Estimates, from a fitted model

ML-estimated enthalpy of formation [eV/atom]
Y4Ti3O12: -3.69
W5Sn3 [I4/mcm]: 0.18
Cs4Sn9: -0.31
Ag6Bi2S9: -0.17
SnCu2FeO4: -1.28
TeSe2 [P4_12_12]: -0.03
Cs3Sb2Br1.03I7.97: -1.01
Fe(BiS2)2: -0.42
In3Mn10: -0.03
ordered Cs1.5Na0.5WO4: -2.34
K6Tm4S9: -2.04
NiHClO: -1.11
Cd3N2: 0.25
InNbNi2: -0.25
ScHg2I7: -0.72
SrAs2: -0.82
LaCd13: -0.11
Ga2Cu3Ag2O7: -1.15
In2S5 [C2/m]: -0.52
CuSe2O7: -0.76
Co2PtO4: -1.08
AlGeMo: -0.31
HoSeBr: -2.14
CeSn2: -0.68